Output of a DFT surrogate for materials that may not exist (not first-principles results)

Within ML-r2SCAN meta-GGA, Mo2CuErO8 in P-1, no. 2 is found to have a highest infrared-active longitudinal optical mode frequency of 939 cm^-1.